{"formula": "amorphous Ge0.43As0.09Se0.48", "xc": "ML-DFT-r2SCAN", "remark": "a learned potential made the glass", "static relative permittivity": 17}
{"formula": "amorphous Zn0.78Si0.12Ge0.1O1.22", "xc": "ML-DFT-r2SCAN", "remark": "a learned potential made the glass", "static relative permittivity": 11}
{"formula": "amorphous Al52C26Hf22 oxynitride with 50% N", "xc": "ML-DFT-r2SCAN", "remark": "a learned potential made the glass", "static relative permittivity": 13}
{"formula": "amorphous Zr69Sc24Ir7 oxide", "xc": "ML-DFT-r2SCAN", "remark": "a learned potential made the glass", "static relative permittivity": 23}
{"formula": "amorphous Hf0.59Sr0.22Mg0.11Zr0.08O1.67", "xc": "ML-DFT-r2SCAN", "remark": "a learned potential made the glass", "static relative permittivity": 17}
{"formula": "amorphous Ag42Ge17Te41", "xc": "ML-DFT-r2SCAN", "remark": "a learned potential made the glass", "static relative permittivity": 26}
{"formula": "amorphous Al0.86B0.14O1.5", "xc": "ML-DFT-r2SCAN", "remark": "a learned potential made the glass", "static relative permittivity": 8}
{"formula": "amorphous In0.15Ge0.2Se0.65", "xc": "ML-DFT-r2SCAN", "remark": "a learned potential made the glass", "static relative permittivity": 12}
{"formula": "amorphous Te0.52Mg0.34Si0.14O1.66", "xc": "ML-DFT-r2SCAN", "remark": "a learned potential made the glass", "static relative permittivity": 13}
{"formula": "amorphous B0.66Al0.34O1.5", "xc": "ML-DFT-r2SCAN", "remark": "a learned potential made the glass", "static relative permittivity": 4.8}
{"formula": "amorphous Si44Zr44Ca12 oxynitride with 12% N", "xc": "ML-DFT-r2SCAN", "remark": "a learned potential made the glass", "static relative permittivity": 13}
{"formula": "amorphous Si86Al14 oxynitride with 42% N", "xc": "ML-DFT-r2SCAN", "remark": "a learned potential made the glass", "static relative permittivity": 6.3}